Surrogate-model predictions for known or invented materials.

When ZrTiSi [I4/mmm] is calculated with ML-r²SCAN, the shear modulus G is 76 GPa. We ran ML-r²SCAN+rVV10 on amorphous Si$_{0.52}$Mg$_{0.41}$Ca$_{0.07}$O$_{x}$N$_{y}$ (N/(N+O) = 0.24) (remark: a learned potential made the glass) and found that its formation energy E$_{f}$ is -2.5 eV per atom. When La$_{2}$YTl$_{3}$S$_{6}$ [P$\bar{1}$] (calculated at 300 K) is calculated with ML-r²SCAN+rVV10, the phonon thermal conductivity of the isotopically pure crystal is 0.9 W m⁻¹ K⁻¹. When V$_{2}$Ga$_{5}$/diamond(110) is calculated with ML-r²SCAN with HSE06 band edges (remark: this method failed a lab check), the n-SBH is 4.3 eV.